Estimated by a model fitted to DFT

* Pmn21 WTe2(001) on I4/mcm Co2B(110): ML-r²SCAN+rVV10 interfacial work of separation 1.79 J m-2
* MoB2(10-11) [R-3m]/CoAl(110) [Pm-3m] stack: ML-r²SCAN+rVV10 interfacial work of separation 4.68 J m-2
* I4/mcm CuAl2(101) on Im-3m Fe(110): ML-r²SCAN+rVV10 interfacial work of separation 3.73 J m-2
* NaYS2(0001) [R-3m]/Bi2O2S(021) [Pnnm] stack: ML-r²SCAN+rVV10 interfacial work of separation 0.82 J m-2
* BaAg2(011) [Imma]/Ti5Si4(100) [P41212] stack: ML-r²SCAN+rVV10 interfacial work of separation 1.68 J m-2
* YAg(100) [Pm-3m]/Hf3Ge2(110) [P4/mbm] stack: ML-r²SCAN+rVV10 interfacial work of separation 3.4 J m-2
* Pnma Pt3Ge2(001) on Pm-3n Nb3Pt(111): ML-r²SCAN+rVV10 interfacial work of separation 3.85 J m-2
* C2/m NbSb2(001) on Pnma Nb2C(100): ML-r²SCAN+rVV10 interfacial work of separation 4.15 J m-2
* Ga(010) bonded to CoSi2(110): ML-r²SCAN+rVV10 (remark: this method has passed no lab check, and failed one on pairs that react) interfacial work of separation 2.42 J m-2
* Nb5B6(010) [Cmmm]/AuZn(110) [Pm-3m] stack: ML-r²SCAN+rVV10 interfacial work of separation 3.42 J m-2
* SrS2(001) [I4/mcm]/Tl2O(0001) [R-3m] stack: ML-r²SCAN+rVV10 interfacial work of separation 0.29 J m-2
* Hf5Ge3(10-10) [P63/mcm]/CaP(10-10) [P-62m] stack: ML-r²SCAN+rVV10 (remark: this method failed a lab check: work of separation) interfacial work of separation 3.2 J m-2
* Hf(0001) on MoB(110) (α-MoB structure): ML-r²SCAN+rVV10 (remark: this method has passed no lab check, and failed one on pairs that react) interfacial work of separation 4.66 J m-2
* RuO2(110) [P42/mnm]/NbAu2(10-10) [P6/mmm] stack: ML-r²SCAN+rVV10 interfacial work of separation 4.25 J m-2
* R-3 CrCl3(0001) on P212121 GeF2(101): ML-r²SCAN+rVV10 interfacial work of separation 0.2 J m-2
* Pm-3n Nb3Ge(100) on P-1 Nb2Se9(001): ML-r²SCAN+rVV10 (remark: this method failed a lab check: work of separation) interfacial work of separation 3.11 J m-2
* Tl(0001) bonded to CaO(110): ML-r²SCAN+rVV10 (remark: this method failed a lab check: a work of adhesion's change between two substrates) interfacial work of separation 0.9 J m-2
* Al2O3(01-12) [R-3c]/FeBO3(10-11) [R-3c] stack: ML-r²SCAN+rVV10 interfacial work of separation 1.51 J m-2
* ScAlN2(100) [Pmc21] [wurtzite (11-20)]/Ba3As2O8(0001) [R-3m] stack: ML-r²SCAN+rVV10 interfacial work of separation 0.91 J m-2
* Im-3m Mo(110) on P-3m1 BaMg2P2(0001): ML-r²SCAN+rVV10 (remark: this method failed a lab check: work of separation) interfacial work of separation 2.01 J m-2
* YbHg(100) [Pm-3m]/Nb3Se4(11-20) [P63/m] stack: ML-r²SCAN+rVV10 interfacial work of separation 1.78 J m-2
* CoPt(100) [P4/mmm]/NiSi2(111) [Fm-3m] stack: ML-r²SCAN+rVV10 interfacial work of separation 3.7 J m-2
* Ru5Si3(010) [Pbam]/Si(110) [Fd-3m] stack: ML-r²SCAN+rVV10 (remark: this method failed a lab check: work of separation) interfacial work of separation 3.92 J m-2
* TiAl(110) [P4/mmm]/CdF2(110) [Fm-3m] stack: ML-r²SCAN+rVV10 (remark: this method failed a lab check: work of separation) interfacial work of separation 1.8 J m-2